Machine-learning estimates, not calculations

[ML-predicted r2SCAN+rVV10] CoAl(110) on HfSiO4(101) (zircon structure) (remark: this method failed a lab check: a work of adhesion's change between two substrates): work of separation W_sep = 1.3 J/m²
[ML-predicted r2SCAN+rVV10] Hf2Te (001) [C2/m] grown on thallium(I) oxide (0001) [R-3m] (remark: this method failed a lab check: work of separation): work of separation W_sep = 0.6 J/m²
[ML-predicted r2SCAN+rVV10] Pm-3n Nb3Pt(110) on Pm-3m YAg(110): work of separation W_sep = 3.5 J/m²
[ML-predicted r2SCAN+rVV10] Fd-3m LaRu2(100) on I-4 Cu2ZnSnS4(100) (remark: this method failed a lab check: work of separation): work of separation W_sep = 3 J/m²
[ML-predicted r2SCAN+rVV10] Zr5Al3C (10-10) [P63/mcm] grown on ScAl3C3 (0001) [P63/mmc] (remark: this method failed a lab check: work of separation): work of separation W_sep = 2.1 J/m²
[ML-predicted r2SCAN+rVV10] tantalum dioxide (100) [P42/mnm] grown on barium hexafluorotitanate (01-12) [R-3m] (remark: this method failed a lab check: work of separation): work of separation W_sep = 1 J/m²
[ML-predicted r2SCAN+rVV10] tantalum digermanide (0001) [P6222] grown on ferric oxide (0001) [R-3c] (remark: this method failed a lab check: work of separation): work of separation W_sep = 2.2 J/m²
[ML-predicted r2SCAN+rVV10] zinc sulfide (110) [F-43m] grown on copper zinc germanium sulfide (110) [I-42m]: work of separation W_sep = 0.7 J/m²
[ML-predicted r2SCAN+rVV10] titanium disilicide (001) [Fddd] grown on carbon (0001) [P63/mmc]: work of separation W_sep = 0.4 J/m²
[ML-predicted r2SCAN+rVV10] titanium diboride (0001) [P6/mmm] grown on ditantalum nitride (0001) [P-31m]: work of separation W_sep = 8.9 J/m²
[ML-predicted r2SCAN+rVV10] FeCo (110) [Pm-3m] grown on nickel monoboride (111) [Cmcm]: work of separation W_sep = 4.6 J/m²
[ML-predicted r2SCAN+rVV10] diplatinum silicide (101) [I4/mmm] grown on neodymium monosulfide (100) [Fm-3m]: work of separation W_sep = 2 J/m²